BaSr$_2$Ti$_3$ [P4/mmm]
functional: ML-r²SCAN
elastic stiffness C13: 14 GPa

CaAl2P2Te [R3m], (10-14) surface, from the bulk band edges
functional: ML-r²SCAN
E$_{vac}$ − E$_{CBM}$: 3.4 eV

PbBi$_4$Ge$_5$O$_{18}$ [I4$_1$22]
functional: ML-r²SCAN shifted to the HSE06 gap
ideal solar conversion efficiency of a 0.5 micron thick PV cell without phonon-assisted absorption: 1 %

Zr3N4 [C2/m], (001) surface, from the bulk band edges
functional: ML-r²SCAN
E$_{vac}$ − E$_{CBM}$: 4.1 eV

NiAlON [Pca21]
functional: ML-r²SCAN
predicted hydrostatic deformation potential of the lowest direct gap (dE/d ln V): 1.1 eV

cubic ZnSe(110)/tetragonal ZrO$_2$(001) junction
functional: ML-r²SCAN+rVV10
interface dipole: 0.3 eV

Sc2In4GaBiSe3S9 [P-1]
functional: ML-r²SCAN+rVV10
F$_{vib}$ including zero-point energy at 1000 K: -392 meV atom⁻¹

YNiC$_2$ [Amm2]
functional: ML-r²SCAN
intensity reflection coefficient at 650 nm: 42 %

amorphous As63Al16In16Zn5 oxide
functional: ML-r²SCAN+rVV10
remark: a learned potential made the glass
mean bond distance: 1.87 Å

Mo$_5$SF$_2$ [Cm]
functional: ML-r²SCAN
solar absorptance at zero transmittance: 48 %

C8H5KO4 [Pca21], interstitial K
functional: ML-HSE
remark: further charges may be stable
donor level (+1/0) below E$_c$: 1.0 eV

V6PdSn [Pm-3]
functional: ML-r²SCAN
√⟨v_F²⟩: 1.4 ×10⁵ m/s

cubic BAs(110)/rhombohedral ZnPtF$_6$(01-12) junction, lattice match 2
functional: ML-r²SCAN+rVV10
interface dipole: -2.1 eV

Li$_2$B$_3$O$_4$F$_3$ [P2$_1$2$_1$2$_1$]
functional: ML-r²SCAN
predicted smallest direct gap: 7.4 eV

Mn$_2$Sn(PO$_4$)$_3$ [R-3c]
functional: ML-r²SCAN+U
predicted band gap including spin-orbit coupling: 0.0 eV

amorphous Ta$_{0.59}$Al$_{0.32}$La$_{0.09}$O$_{2.09}$
functional: ML-r²SCAN with HSE06's shift
remark: a learned potential made the glass; this method failed a lab check
optical constant n at 633 nm: 1.97

BaCu(GeO$_3$)F$_2$ [Pbcm]
functional: ML-r²SCAN
Debye temperature (Θ$_D$): 366 K

HfRuNi2 [P4/mmm]
functional: ML-r²SCAN
absorptive part of the interband relative permittivity at 1.25 eV: 31

Ca$_4$LuO(BO$_3$)$_3$ [Cm], at 300 kelvin
functional: ML-r²SCAN
median free path of the heat carriers: 4 nm

InP/AlSb grown on InAs(001)
functional: ML-HSE06+SOC
predicted band gap E$_g$ of AlSb: 1.4 eV

AgAuSe$_3$ [C2/m]
functional: ML-r²SCAN
elastic stiffness C66: 9 GPa

Fe$_2$Zn$_3$Cr(PO$_4$)$_6$ [P1]
functional: ML-r²SCAN+U
ρ$_{calc}$: 3.5 g cm⁻³

CaSrSnF$_6$ [P312]
functional: ML-r²SCAN
electron polaron coupling constant α: 6

Na2MnTiS4 [Fddd]
functional: ML-r²SCAN+rVV10 shifted to the HSE06 gap
photon energy hν at the 1 per micron onset of direct absorption: 2.4 eV